Machine-learning estimates, not calculations

ML-predicted r2SCAN+rVV10 gives a tetragonal TaTe<sub>4</sub> (100)/ε-Cu<sub>15</sub>Si<sub>4</sub> (100) junction a work of separation of 1.15 J m⁻². ML-predicted r2SCAN+rVV10 gives a CsCl-type HoHg (100)/orthorhombic SiS<sub>2</sub> (110) junction (remark: this method failed a lab check: work of separation) a work of separation of 2.25 J m⁻².